compound	functional	specific mass [g/cm³]
a-Ga–Si–As–Se (4 at.% Ga, 20 at.% Si, 23 at.% As and 53 at.% Se)	an ML model of a learned potential	3.60